Sc2SnTe (space group #141) was studied in ML-HSE06, where its estimated bandgap energy equals 0.0 eV.

Within ML-r2SCAN+rVV10, BiC2KO6 (space group #1) is found to have an estimated bandgap energy of 4.3 eV.